# Predictions of a model fitted to DFT for materials that may not exist (not first-principles results)

Zn2MgIn2S5 (space group Cm, no. 8) was studied in ML-r2SCAN meta-GGA, where its static dielectric constant κ equals 9.8.